TaPaC2 (space group R-3m) by ML-PBEsol => resistivity ρ at 300 K 17.9 μΩ-cm
Lu2V3Ru5 (space group I-42m) by ML-r²SCAN => resistivity ρ at 300 K 65 μΩ-cm
Ca4Si8NiRh6I (space group I4mm) by ML-PBEsol + SOC => resistivity ρ at 300 K 35.1 μΩ-cm
Zn2WTi3 (space group P-3m1) by ML-r²SCAN => resistivity ρ at 300 K 60 μΩ-cm
CuRhBa4 (space group P2/m) by ML-r²SCAN => resistivity ρ at 300 K 49 μΩ-cm
Ta3Y4C7 (space group R-3m) by ML-PBEsol + SOC => resistivity ρ at 300 K 52 μΩ-cm
SrGe2Ir2 (space group I4/mmm) by ML-r²SCAN => resistivity ρ at 300 K 18.2 μΩ-cm
Ir8Pd3 (space group C2/m) by ML-r²SCAN => resistivity ρ at 300 K 18.0 μΩ-cm
Rh7Ca3Si2 (space group R-3m) by ML-PBEsol => resistivity ρ at 300 K 52 μΩ-cm
ZnAuPt2Ba (space group P4mm) by ML-r²SCAN => resistivity ρ at 300 K 15.3 μΩ-cm
Bi6LaBa (space group I-42m) by ML-r²SCAN => resistivity ρ at 300 K 86 μΩ-cm
Nb5TiGeSb (space group Pmm2) by ML-PBEsol + SOC => resistivity ρ at 300 K 112 μΩ-cm
HfCrB4 (space group P6/mmm) by ML-r²SCAN => resistivity ρ at 300 K 15.8 μΩ-cm
Ni3Co4Fe (space group I4/mmm) by ML-r²SCAN => resistivity ρ at 300 K 3.02 μΩ-cm
Ru2Zn24MgHf2La4 (space group P1) by ML-r²SCAN => resistivity ρ at 300 K 84 μΩ-cm
Ta6Nb9Ir3Ru2 (space group P-3m1) by ML-PBEsol => resistivity ρ at 300 K 16.9 μΩ-cm